ScLiO<sub>2</sub> (P2<sub>1</sub>/c), 300 K | ML-r²SCAN | isotopically pure κ<sub>ph</sub>: 8.0 W m-1 K-1
Al<sub>3</sub>ZnGeN<sub>5</sub> (C222<sub>1</sub>), temperature: 300 | ML-r²SCAN | isotopically pure average lattice thermal conductivity at 300 K (r2SCAN, BTE): 77 W m-1 K-1
In<sub>2</sub>MgSiAs<sub>4</sub> (Cmcm) | ML-r²SCAN | isotopically pure average lattice thermal conductivity at 300 K (r2SCAN, BTE): 5.3 W m-1 K-1
MgSr<sub>3</sub>As<sub>2</sub>O<sub>9</sub> (P-3m1) | ML-r²SCAN | isotopically pure average lattice thermal conductivity at 300 K (r2SCAN, BTE): 6.3 W m-1 K-1
Cu2LiTaTe4 (P-42m), temperature: 300 | ML-r²SCAN+rVV10 | isotopically pure average lattice thermal conductivity at 300 K (r2SCAN, BTE): 4.1 W m-1 K-1
VIn<sub>2</sub>LuO<sub>6</sub> (P1), 300 K | ML-r²SCAN+U | isotopically pure κ<sub>ph</sub>: 7.2 W m-1 K-1
Ta<sub>3</sub>YS<sub>6</sub> (P6<sub>3</sub>22), temperature: 300 | ML-r²SCAN+rVV10 | isotopically pure average lattice thermal conductivity at 300 K (r2SCAN, BTE): 16.2 W m-1 K-1
CaV<sub>2</sub>O<sub>10</sub>P<sub>2</sub> (Fdd2), 300 K | ML-r²SCAN+U | isotopically pure κ<sub>ph</sub>: 3.8 W m-1 K-1
La3NaIn2Se8 (Cm) | ML-r²SCAN | isotopically pure average lattice thermal conductivity at 300 K (r2SCAN, BTE): 0.61 W m-1 K-1
HgCs<sub>6</sub>Se<sub>7</sub>S<sub>3</sub> (Fmmm), temperature: 300 | ML-r²SCAN+rVV10 | isotopically pure average lattice thermal conductivity at 300 K (r2SCAN, BTE): 0.321 W m-1 K-1
CaNd2TiO6 (P21/c), at 300 K | ML-r²SCAN | isotopically pure κ<sub>ph</sub>: 3.22 W m-1 K-1
AgNi<sub>7</sub>Nb<sub>12</sub>Ta<sub>4</sub>O<sub>48</sub> (P-1), 300 K | ML-r²SCAN+U | isotopically pure κ<sub>ph</sub>: 3.7 W m-1 K-1
ScY<sub>3</sub>O<sub>6</sub> (R-3) | ML-r²SCAN | isotopically pure average lattice thermal conductivity at 300 K (r2SCAN, BTE): 12.4 W m-1 K-1
Li<sub>2</sub>Cs<sub>2</sub>GeO<sub>4</sub> (P-1) | ML-r²SCAN | isotopically pure average lattice thermal conductivity at 300 K (r2SCAN, BTE): 1.08 W m-1 K-1
Ba2AsP (Cm) | ML-r²SCAN+rVV10 | isotopically pure average lattice thermal conductivity at 300 K (r2SCAN, BTE): 2.00 W m-1 K-1
GaBa<sub>3</sub>O<sub>4</sub>F (I4/mcm), 300 K | ML-r²SCAN | isotopically pure κ<sub>ph</sub>: 1.30 W m-1 K-1
RbSnSbTe3 (P21/m), at 300 K | ML-r²SCAN+rVV10 | isotopically pure κ<sub>ph</sub>: 0.69 W m-1 K-1
Fe<sub>2</sub>Sr<sub>3</sub>O<sub>4</sub>Br<sub>2</sub> (I4/mmm), 300 K | ML-r²SCAN+U | isotopically pure κ<sub>ph</sub>: 3.23 W m-1 K-1
SnFr<sub>2</sub>Te<sub>3</sub> (P2<sub>1</sub>/c), temperature: 300 | ML-r²SCAN+rVV10 | isotopically pure average lattice thermal conductivity at 300 K (r2SCAN, BTE): 0.240 W m-1 K-1
Al<sub>2</sub>Be<sub>3</sub>SiPS<sub>2</sub>Cl<sub>7</sub> (Pna2<sub>1</sub>), 300 K | ML-r²SCAN+rVV10 | isotopically pure κ<sub>ph</sub>: 1.44 W m-1 K-1
SnZnNa<sub>2</sub>S<sub>4</sub> (P1) | ML-r²SCAN+rVV10 | isotopically pure average lattice thermal conductivity at 300 K (r2SCAN, BTE): 1.33 W m-1 K-1
Bi<sub>2</sub>SeS<sub>3</sub> (P-3m1), 300 K | ML-r²SCAN+rVV10 | isotopically pure κ<sub>ph</sub>: 1.94 W m-1 K-1
W2ZrO6 (P3m1), temperature: 300 | ML-r²SCAN+rVV10 | isotopically pure average lattice thermal conductivity at 300 K (r2SCAN, BTE): 19.8 W m-1 K-1
NaCu4AuF12 (P4bm), at 300 K | ML-r²SCAN | isotopically pure κ<sub>ph</sub>: 1.32 W m-1 K-1
MnB12C2 (P-1), at 300 K | ML-r²SCAN | isotopically pure κ<sub>ph</sub>: 56 W m-1 K-1
ZnSr<sub>2</sub>Si<sub>2</sub>O<sub>7</sub> (C2/c), 300 K | ML-r²SCAN | isotopically pure κ<sub>ph</sub>: 2.74 W m-1 K-1
Ca2Pb (Pnma), at 300 K | ML-r²SCAN | isotopically pure κ<sub>ph</sub>: 1.22 W m-1 K-1
HfK<sub>4</sub>O<sub>4</sub> (P-1), 300 K | ML-r²SCAN | isotopically pure κ<sub>ph</sub>: 1.40 W m-1 K-1
Sr7Pd(YO3)6 (R-3), at 300 K | ML-r²SCAN | isotopically pure κ<sub>ph</sub>: 4.3 W m-1 K-1
Ga<sub>2</sub>SbP (I-42d), 300 K | ML-r²SCAN+rVV10 | isotopically pure κ<sub>ph</sub>: 29.2 W m-1 K-1
CaGe2 (Pnma), temperature: 300 | ML-r²SCAN+rVV10 | isotopically pure average lattice thermal conductivity at 300 K (r2SCAN, BTE): 1.58 W m-1 K-1
MoCuBa<sub>2</sub>O<sub>6</sub> (I4/mmm), 300 K | ML-r²SCAN+U | isotopically pure κ<sub>ph</sub>: 4.5 W m-1 K-1